Ga2AsSb(110)–ScB2 interface by ML-r2SCAN with HSE06 band edges (remark: this method failed a lab check) -> electron barrier 0.11 eV
tungsten diselenide (WSe2) (P6_3/mmc), W-site Nb by ML-HSE06 (remark: further charges may be stable) -> transition level above valence band (0/-1) 0.13 eV
AlAs0.875Sb0.125/AlP on GaAs(001) by ML-HSE06 + SOC (remark: this method failed a lab check) -> hole barrier from the first layer into the second 0.67 eV
La4Ga3NiBO13 (P-3) by ML-r2SCAN, with HSE06's ε∞ -> static dielectric constant 26.2
Nb4AlC2As (P-6m2) by ML-r²SCAN -> plasma energy in r2SCAN 4.14 eV
ThCu2P2(0001) on WSe2(0001) by ML-r2SCAN+rVV10 with HSE06 band edges -> valence offset (film less substrate) 0.58 eV
Ru(0001) on Ti-ended CaTiO3(010) (orthorhombic perovskite structure) by ML-r2SCAN+rVV10 with HSE06 band edges -> electron barrier 0.59 eV
LiCaGa6Al12Th8Si12O20 (41-50) surface (R-3m) by ML-r²SCAN -> work function 3.61 eV
HfV2O7 (Pa-3), V and Hf on each other's sites, charge: 0 by ML-r²SCAN -> energy to exchange two nearby atoms 2.64 eV
PaAg2 (11-20) surface (P6/mmm) by ML-r2SCAN+rVV10 -> work function 4.12 eV
SrSnAsPO8 (010) surface (P1), from the bulk band edges by ML-HSE06 -> ionization potential 9.02 eV
KCa2Au4 (I4/mmm) by ML-PBEsol -> shear modulus 18.3 GPa
Co(0001) bonded to BaF2(111) by ML-r2SCAN+rVV10 with HSE06 band edges -> electron barrier 3.29 eV
β-Al1.25In0.5Ga0.25O3/β-(Al0.75In0.25)2O3 heterostructure, pseudomorphic on β-Ga2O3(001) by an ML model of a dielectric-dependent hybrid + SOC (remark: this method failed a lab check) -> electron barrier from the first layer into the second 0.37 eV
amorphous Si46Te38Sn16 by ML-r2SCAN+rVV10 (remark: a learned potential made the glass) -> Young's modulus 37.0 GPa
PbBi2S4 homobilayer by ML-r2SCAN+rVV10 (remark: this method failed a lab check) -> work of separation 0.280 J/m²
AlAsP (P fraction 0.8125)/In0.1875Ga0.8125As0.5625P0.4375 heterostructure, pseudomorphic on GaAs(001) by ML-HSE06 + SOC (remark: this method failed a lab check) -> electron barrier from the first layer into the second 0.32 eV
SrGaPO (P2_1/c) by ML-r2SCAN+rVV10 -> predicted band gap 2.13 eV
NaScF4 (Pmmn) by ML-r²SCAN -> predicted band gap 7.00 eV
W(110) bonded to Pt-terminated PtCoO2(0001) by ML-r2SCAN+rVV10 (remark: this method failed a lab check) -> work of separation 6.52 J/m²
GaN(10-10)–Nb4N5 interface by ML-r²SCAN -> interface energy 1.60 J/m²
SrCa7CdCu7F32 (P2) by ML-r2SCAN+U -> bulk modulus 79 GPa
V5N2 (C2/m), (041) surface by ML-r²SCAN -> work function 3.69 eV
ML antimonene supported on Bi(0001) by ML-r2SCAN+rVV10 with HSE06 band edges (remark: this method failed a lab check) -> electron barrier 0.56 eV